ML-r2SCAN+rVV10 gives the (1 0 0) Sr2HgS3 surface (Pnma, orthorhombic) (from the bulk band edges) a conduction band minimum below the vacuum level of 3.34 eV.
ML-DFT (r2SCAN) gives NbMgF6 (P-31c) a K/μ of 1.074.
ML-r2SCAN+rVV10 predicts that RbSbH2Cl8 (P-1, triclinic) has an estimated minimum direct band gap with spin-orbit coupling of 2.47 eV.
ML-DFT (r2SCAN) predicts that CaSeO4 (P21/c) has a vibrational contribution to the free energy at 298 K of 41 meV atom⁻¹.
ML-DFT (r2SCAN) gives Sc6Sb4O12Te3 (Fd-3m, cubic) (at 300 K) a lattice thermal conductivity κL of 2.87 W/(m K).
ML-r2SCAN+U+rVV10 gives Ni6PdO8 (Fm-3m) an estimated smallest direct gap of 2.32 eV.
ML-r2SCAN+rVV10 shifted to the HSE06 gap predicts that NaInBi2Te3 (Pna21, orthorhombic) has a refractive index along the c axis at 589 nm of 4.59.
ML-DFT (r2SCAN) predicts that Sc4RhAl (F-43m, cubic) has a R at λ = 450 nm of 52.6 %.
ML-DFT (r2SCAN) gives Sc3Ge2Au (P4/mmm) an elastic modulus of 97 GPa.
ML-DFT (r2SCAN) predicts that PSbO4 (P21/c, monoclinic) has a Debye temperature from the mean phonon frequency of 887 K.
ML-r2SCAN + spin-orbit coupling predicts that CdGaAsS (R3m) has a valence-band spin splitting Δv of 0.00 meV.
ML-DFT (r2SCAN) predicts that Ba3La3Ga8 (Immm, orthorhombic) has a R at λ = 450 nm of 51.3 %.